# Learned estimates of DFT results for known or invented materials (not calculations)

[ML-r2SCAN+rVV10] NiTe2 contact to single-layer BiOBr: unrelaxed W_sep = 0.24 J/m^2